Calculated results with some random noise added

{"formula": "4H-SiC", "case": "Si-site vanadium paired with antisite C on the Si sublattice", "xc": "approximate HSE06", "binding energy (positive if they attract) (C_Si(0) + vanadium_Si(-1) → C_Si–vanadium_Si(-1)) [eV]": 0.14}
{"formula": "monoclinic HfO2", "case": "first-neighbour pair formed by one Lu atom in place of a host Hf atom and the Si_Hf substitutional defect", "xc": "approximate HSE06", "remark": "some electrons of Lu_Hf–Si_Hf(-3) may be the host's own; some electrons of Si_Hf(-2) may be the host's own", "binding energy evaluated at the conduction band's bottom [eV]": -0.14}
{"formula": "α-Al2O3", "case": "nearest-neighbour configuration of the Cl_O substitutional defect and Ge on the Al sublattice", "xc": "approximate HSE06", "transition level above valence band (+2/0) [eV]": 4.48}
{"formula": "wurtzite GaN", "case": "In_Ga substitutional defect as a nearest neighbour of the Be_Ga substitutional defect", "xc": "approximate HSE06", "transition level above valence band (0/-1) [eV]": 0.41}
{"formula": "bixbyite In2O3", "case": "complex of Al substituting for In and Mg on the In site", "xc": "approximate HSE06", "remark": "the host may rearrange around Al_In–Mg_In(+1); the host may rearrange around Al_In–Mg_In(+2)", "transition level for +2/+1 relative to the VBM [eV]": 0.4}
{"formula": "HfZrO4", "sg": "Pc", "case": "strontium replacing a hafnium atom next to strontium on the hafnium site, an ordered alloy", "xc": "approximate HSE06", "remark": "Sr_Hf–Sr_Hf(-4) can rearrange into a lower defect", "equilibrium binding energy at mid-gap [eV]": -0.78}